Machine-learning estimates, not calculations

With surrogate HSE06, we obtain for P migration by the interstitial mechanism in SiO2 (P3221) (α-quartz, charge 0) a migration barrier of 1.1 eV.
Calculations on substitutional P on the Zn site paired with substitutional Se on the O site in B4 ZnO with ML-estimated HSE06 (remark: shallow levels aren't counted) yield a (+/3+) transition level above the valence band of 1.61 eV.